{"compound": "MgMoF4", "space_group": "Cmmm", "method": "ML-r²SCAN+U", "remark": "without LO-TO splitting", "highest zone-center phonon frequency [cm-1]": 538}
{"compound": "intermetallic Sc4Ir3In", "space_group": "I4/mmm", "system": "(112) surface", "method": "ML-r2SCAN", "work function [eV]": 3.51}
{"compound": "actinium tungsten oxide Ac2WO6", "space_group": "C2/m", "system": "(10-1) surface", "method": "ML-r2SCAN", "ionization energy [eV]": 6.13}
{"compound": "CdZnCa4Cs2Se2O11", "space_group": "P3m1", "method": "ML-HSE06 with spin-orbit coupling where it matters, over all directions", "mean electron effective mass [m_e]": 0.74}
{"compound": "ordered Sr0.5Ca0.5O", "space_group": "P4/mmm", "method": "ML-r²SCAN0", "electronic permittivity": 3.23}
{"compound": "Zn4Ga8Sn3GeP16", "space_group": "P-1", "method": "ML-r2SCAN", "remark": "without LO-TO splitting", "highest zone-center phonon frequency [cm-1]": 387}
{"compound": "La2Mg4Te4S3", "space_group": "R3", "system": "neutral Te vacancy, Te-rich", "method": "ML-r²SCAN+rVV10", "formation energy [eV]": 3.82}
{"compound": "strontium lanthanum uranium nitride Sr3La2UN6", "space_group": "C2/m", "method": "ML-r2SCAN", "remark": "without LO-TO splitting", "highest zone-center phonon frequency [cm-1]": 582}